# Neural-network predictions for known or invented materials (not simulated directly)

Q: What does ML-r2SCAN with HSE06 band edges give for Sr vacancy in Sr4Zr3Ti3O16 in C2 (in the growth that favours it most) (remark: further charges may be stable)?
A: The formation energy for E_F in the middle of the band gap is 1.16 eV.

Task: estimate the ML-r2SCAN with HSE06 band edges result for a P interstitial defect in MgAl2O4 in Pnma (defect formation energy minimized over growth conditions) (remark: further charges may be stable).
Answer: formation energy for E_F in the middle of the band gap 7.61 eV

Q: What does an ML model of the study of a defect (r2SCAN, against HSE06's band edges, with one trapped carrier's self-interaction removed) give for Fe on Co's site in YCoHfN3 in C2/m (remark: further charges may be stable)?
A: The defect formation energy at mid-gap under the most favorable growth conditions is 0.35 eV.

Q: What does ML-r2SCAN with HSE06 band edges give for a H interstitial defect in Sr2TeSeO8 in Cmcm (defect formation energy minimized over growth conditions) (remark: further charges may be stable)?
A: The formation energy for E_F in the middle of the band gap is 0.35 eV.

Q: What does an ML model of the study of a defect (r2SCAN, against HSE06's band edges, with one trapped carrier's self-interaction removed) give for Li-site Si in LiPrS2 in R-3m (remark: further charges may be stable)?
A: The defect formation energy at mid-gap under the most favorable growth conditions is 0.36 eV.

Q: What does ML-r2SCAN with HSE06 band edges give for a Dy-site vacancy in Dy4V2O11 in P-1 (defect formation energy minimized over growth conditions) (remark: further charges may be stable)?
A: The formation energy for E_F in the middle of the band gap is 3.82 eV.

Task: estimate the ML-r2SCAN with HSE06 band edges result for Cu-site Mg in Cu2ZnSiTeS3 in Cm (defect formation energy minimized over growth conditions) (remark: further charges may be stable).
Answer: formation energy for E_F in the middle of the band gap 1.15 eV

Task: estimate the ML model of the study of a defect (r2SCAN, against HSE06's band edges) result for Ca-site Zn in CaZrO3 in R-3 (remark: further charges may be stable).
Answer: defect formation energy at mid-gap under the most favorable growth conditions 0.73 eV

Q: What does ML-r2SCAN with HSE06 band edges give for a H interstitial defect in Ba2Si3O8 in P21/c (defect formation energy minimized over growth conditions) (remark: further charges may be stable)?
A: The formation energy for E_F in the middle of the band gap is 1.03 eV.

Q: What does ML-r2SCAN with HSE06 band edges give for Er-site Ba in ErMoO4F in P21/c (defect formation energy minimized over growth conditions) (remark: further charges may be stable)?
A: The formation energy for E_F in the middle of the band gap is 2.03 eV.

Task: estimate the ML-r2SCAN with HSE06 band edges result for Al on Zn's site in Zn2GeO4 in C2/c (in the growth that favours it most) (remark: further charges may be stable).
Answer: formation energy for E_F in the middle of the band gap -0.82 eV

Q: What does ML-r2SCAN with HSE06 band edges give for a Ra-site vacancy in RaSr4Au2O8 in I4/mmm (defect formation energy minimized over growth conditions) (remark: further charges may be stable)?
A: The formation energy for E_F in the middle of the band gap is 1.55 eV.

Task: estimate the ML-r2SCAN+rVV10 with HSE06 band edges result for a Se antisite on the Ba site in HgBa3Se4 in Pmn21 (defect formation energy minimized over growth conditions) (remark: further charges may be stable).
Answer: formation energy for E_F in the middle of the band gap 1.41 eV

Task: estimate the ML-r2SCAN+rVV10 with HSE06 band edges result for Zn on Al's site in NaZnAlS3 in Pmn21 (in the growth that favours it most) (remark: further charges may be stable).
Answer: formation energy for E_F in the middle of the band gap -0.02 eV

Q: What does ML-r2SCAN with HSE06 band edges give for interstitial As in ZnSnAs2 in I-42d (defect formation energy minimized over growth conditions) (remark: further charges may be stable)?
A: The formation energy for E_F in the middle of the band gap is 2.74 eV.

Task: estimate the ML-r2SCAN with HSE06 band edges result for a B antisite on the Sn site in B4SnS7 in R3c (defect formation energy minimized over growth conditions) (remark: further charges may be stable).
Answer: formation energy for E_F in the middle of the band gap 2.18 eV

Task: estimate the ML-r2SCAN with HSE06 band edges result for Sc-site Mg in ScAlO3 in Pnma (defect formation energy minimized over growth conditions) (remark: further charges may be stable).
Answer: formation energy for E_F in the middle of the band gap -0.48 eV

Task: estimate the ML-r2SCAN with HSE06 band edges result for Al-site Be in Al4CO4 in Cmc21 (defect formation energy minimized over growth conditions) (remark: further charges may be stable).
Answer: formation energy for E_F in the middle of the band gap 2.55 eV

Task: estimate the ML-r2SCAN with HSE06 band edges result for interstitial Ge in Ca5Ge3O11 in P-1 (in the growth that favours it most) (remark: further charges may be stable).
Answer: formation energy for E_F in the middle of the band gap 2.64 eV

Task: estimate the ML model of the study of a defect (r2SCAN, against HSE06's band edges) result for a H interstitial defect in t-HfO2 (remark: further charges may be stable).
Answer: defect formation energy at mid-gap under the most favorable growth conditions 1.46 eV

Task: estimate the ML-r2SCAN with HSE06 band edges result for Ba-site Cs in Ba2Si5N8 in Pmn21 (defect formation energy minimized over growth conditions) (remark: further charges may be stable).
Answer: formation energy for E_F in the middle of the band gap 0.96 eV

Q: What does ML-r2SCAN+rVV10 with HSE06 band edges give for Ge-site Mn in GeSe2 in Fdd2 (defect formation energy minimized over growth conditions) (remark: further charges may be stable)?
A: The formation energy for E_F in the middle of the band gap is 0.92 eV.

Task: estimate the ML-r2SCAN with HSE06 band edges result for Po-site Nb in PoO2 in Fm-3m (defect formation energy minimized over growth conditions) (remark: further charges may be stable).
Answer: formation energy for E_F in the middle of the band gap 0.05 eV